ML-r2SCAN predicts that the (10-3) surface of Li4MgHg2W2S11 [P-1] (from the bulk band edges) has an ionization energy of 6.32 eV.

ML-r2SCAN with HSE06 band edges gives a nitrogen substitutional on tin in orthorhombic TiSn₃O₈ [Immm] (at the chemical potential limit most favorable to the defect) (remark: further charges may be stable) an energy of defect formation with the Fermi level at the gap centre of 5.89 eV.

ML-r2SCAN gives melt-quenched amorphous lanthanum scandium silicon oxide (La₀.₆₂Sc₀.₂₂Si₀.₁₆O₁.₅₈) (remark: a learned potential made the glass) an energy of formation of -3.47 eV atom⁻¹.

ML-r2SCAN predicts that monoclinic K₈SnP₄ [P2₁/c] (300 K) has a lattice thermal conductivity κl in the absence of isotopic disorder of 0.64 W/m-K.

ML-r2SCAN+rVV10 predicts that the (331) surface plane of monoclinic TiO₂(CO₂) [C2] has a surface energy γ of 0.60 J/m².

ML-r2SCAN predicts that triclinic RbAlAs₂S₅(001) surface [P1] has an ionization energy of 4.56 eV.

ML-HSE06 with spin–orbit coupling gives the interface of Al₀.₇₅Ga₀.₂₅As₀.₉₃₇₅P₀.₀₆₂₅ with InAlAs (In content 6.25%), (110) orientation, at the in-plane lattice constant of GaAs (remark: this method failed a lab check) a valence-band offset (Al₀.₇₅Ga₀.₂₅As₀.₉₃₇₅P₀.₀₆₂₅ minus In₀.₀₆₂₅Al₀.₉₃₇₅As) of 0.04 eV.

ML-PBEsol+U predicts that hexagonal ordered In₀.₅Ga₁.₅CuO₄ [P6̄m2] has a high-frequency dielectric constant of 5.27.